Machine-learning estimates for materials that may not exist (not simulated directly)

titanium nitride (001)/lanthanum indate (100) interface by ML-r2SCAN+rVV10 with HSE06 band edges → n-SBH 0.8 eV
F-43m AlSb(111)B on P63/mmc AgCoO2(10-10) by ML-r2SCAN+rVV10 with HSE06 band edges → VBO (AlSb relative to AgCoO2) 1.5 eV
amorphous As40Ge4Te48S8 by ML-r2SCAN+D3 (remark: a learned potential made the glass) → formation energy 0.1 eV/atom
CaLaGaTiO6 (Pc) by ML-r2SCAN+U → effective mass of electrons 4 m_0
Sr2CdN2 (I4/mmm) by ML-r²SCAN → effective mass of electrons 0.8 m_0
InAsP (93.75% P)/InGaP (93.75% In) interface on InAs(001) by ML-HSE06 + SOC (remark: this method failed a lab check) → VBO (InAs0.0625P0.9375 relative to In0.9375Ga0.0625P) 0.0 eV
ordered Ba0.6Sr0.4ZrSe3 (Pnma), at a temperature of 300 K by ML-r²SCAN → isotope-pure lattice thermal conductivity (LTC) 0.9 W m⁻¹ K⁻¹
(103) WFe3Si2 surface (P4/mmm) by ML-LDA → E_vac − EF 5.1 eV
LaY7O12 (I212121), La/Y site exchange, charge: 0 by ML-r²SCAN → ΔE for site exchange of a nearby atom pair -0.1 eV
RuC2 (Pnma), (100) surface by an ML model of the study of adsorption in HSE06 (starting from r2SCAN's structures) → oxygen adsorption energy calculated with the HSE06 hybrid functional 0.6 eV
Ge4Se3S (P21212), at 300 K by ML-r2SCAN+rVV10 → isotope-pure lattice thermal conductivity (LTC) 3.2 W m⁻¹ K⁻¹
Ba6Fe8Se15 (I4/m) by ML-r²SCAN → shear elastic modulus 19 GPa